ML-r2SCAN gives melt-quenched amorphous Sr–Si–O (33.9 at.% Sr, 10.7 at.% Si and 55.4 at.% O) (remark: a learned potential made the glass) an energy of formation of -3.09 eV atom⁻¹.
ML-HSE06 predicts that the point defect Zn$_\text{Li}$ in lithium rubidium molybdate (RbLiMoO$_{4}$) [Cc] (remark: further charges may be stable) has a transition level ε(0/+1) measured from the VBM of 4.83 eV.
ML-r2SCAN gives amorphous Ti83W10Au7 (remark: a learned potential made the glass; the modulus is about 15% above a fully relaxed glass's) a Young's modulus of 94 GPa.
ML-r2SCAN gives amorphous Ti42Zr36Ba22 oxide (remark: a learned potential made the glass) a zero-frequency dielectric constant of 20.6.